# Surrogate-model predictions for known or invented materials (not first-principles results)

- a-HfO2 with a crystalline CuTaN2 metal gate: ML-r2SCAN (remark: a learned potential made the glass) unrelaxed work of adhesion 1.92 J/m^2